Estimated by a model fitted to DFT

When an extra, interstitial Li atom beside substitutional K on the Hf sublattice in monoclinic HfO2 (space group P21/c) is calculated with ML-HSE06 (remark: shallow levels aren't counted), the ε(+1/0) above the valence band maximum is 0.85 eV.
We ran ML-estimated HSE06 on the 1NN complex of Hf substituting for Al with substitutional Nb on the Al site in α-Al2O3 and found that its association energy for Hf_Al(0) + Nb_Al(0) → Hf_Al–Nb_Al(0) is 1.43 eV.
We ran ML-HSE06 on the Sn_Ga substitutional defect paired with N at an interstitial site at nearest-neighbour distance in wurtzite GaN (space group P63mc) (remark: shallow levels aren't counted) and found that its E_C − ε(+1/0) is 1.41 eV.
We ran ML-HSE06 on a complex of a B atom occupying a Ti site and interstitial Ni in rutile TiO2 and found that its binding energy (positive if they attract) (B_Ti(-1) + Ni_i(0) → B_Ti–Ni_i(-1)) is 0.77 eV.
We ran ML-estimated HSE06 on I on N's site next to Si on Al's site in wurtzite AlN and found that its binding energy for all-neutral constituents is 1.39 eV.
When a complex of a vanadium-on-Si substitution and a Ti-on-Si substitution in 4H-SiC is calculated with ML-predicted HSE06 hybrid DFT (remark: shallow levels aren't counted), the trap level E_t − E_v (+1/0) is 1.06 eV.
We ran ML-estimated HSE06 on a complex of a V_C vacancy and a K_i interstitial in cubic diamond (C) (remark: shallow levels aren't counted) and found that its transition level above valence band (0/-1) is 2.46 eV.
When a nearest-neighbor pair of As replacing a B atom and Al in place of one B atom in cubic BN is calculated with ML-estimated HSE06 (remark: shallow levels aren't counted), the transition level above valence band (0/-2) is 5.56 eV.
We ran estimated HSE06 on a complex of the Cu_i defect and the Y_In substitutional defect at nearest-neighbour separation in bixbyite In2O3 and found that its charge-conserving binding energy for Y_In(0) + Cu_i(+3) → Y_In–Cu_i(+3) is 0.13 eV.
When the Ta-on-Hf substitution and S on the O sublattice side by side in Hf0.5Zr0.5O2 in hafnia's polar orthorhombic form, with Hf and Zr in alternate (001) planes is calculated with ML-estimated HSE06 (remark: shallow levels aren't counted), the position of the -1/-3 level above the VBM is 5.05 eV.
We ran surrogate HSE06 on a complex of Ag replacing a Si atom and Ag replacing a Si atom in silicon and found that its reaction energy gain for Ag_Si(-1) + Ag_Si(0) → Ag_Si–Ag_Si(-1) is 1.82 eV.
When an extra Na atom between lattice sites next to an extra Cl atom between lattice sites in monoclinic ZrO2 (space group P21/c) is calculated with surrogate HSE06, the E_B (neutral) is 2.04 eV.
When a nearest-neighbor pair of a Na interstitial and a Si_O substitution in rutile SnO2 is calculated with surrogate HSE06, the neutral binding energy is 1.11 eV.
When C at a site normally held by O paired with Na occupying one Si site at nearest-neighbour distance in low quartz (SiO2) is calculated with surrogate HSE06, the energy released by the reaction C_O(-2) + Na_Si(-3) → C_O–Na_Si(-5) is -3.52 eV.
We ran surrogate HSE06 on the C_La-Zr_Al pair in rhombohedral LaAlO3 (remark: shallow levels aren't counted) and found that its thermodynamic charge transition level (-3/-4) from the valence band is 4.85 eV.
We ran ML-estimated HSE06 on a nearest-neighbor pair of Na on the Ga site and a Cl atom occupying an O site in monoclinic Ga2O3 (remark: shallow levels aren't counted) and found that its ε(0/-1) above the valence band maximum is 1.08 eV.
We ran ML-r2SCAN on W(i), q = +3 in GeO2 (space group P3121) (α-quartz) and found that its kinetic barrier to long-range diffusion is 1.4 eV.
We ran surrogate HSE06 on a complex of interstitial Be and interstitial H in hafnon, HfSiO4 and found that its pair binding energy (Be_i(+2) + H_i(-1) → Be_i–H_i(+1)) is 2.12 eV.
When the +4 state of Zr atom at an interstitial site in SiGe (ordered zinc-blende) is calculated with ML-predicted HSE06, the rate-limiting migration barrier is 2.08 eV.
We ran ML-HSE06 on the Hf interstitial in the +2 charge state in ZrSiO4 (zircon-type) and found that its migration barrier is 0.66 eV.
When gallium on the sulfur site beside a C_S substitution in 2H-WS2 (space group P63/mmc) is calculated with ML-HSE06, the binding energy (positive if they attract) (between neutral defects) is 1.28 eV.
When the H_i defect directly beside B on the Mo sublattice in 2H-MoS2 (space group P63/mmc) is calculated with surrogate HSE06 (remark: shallow levels aren't counted), the (0/-1) level measured from the valence band maximum is 0.15 eV.
We ran ML-r2SCAN on S_Se bound to a nearest-neighbour Se vacancy with charge 0 in ZnSe (zinc-blende) and found that its diffusion barrier is 2.25 eV.
When the nearest-neighbour configuration of Fe on the La sublattice and the Hf_La substitutional defect in A-type La2O3 is calculated with ML-estimated HSE06, the pair binding energy (Fe_La(-1) + Hf_La(+1) → Fe_La–Hf_La(0)) is 0.4 eV.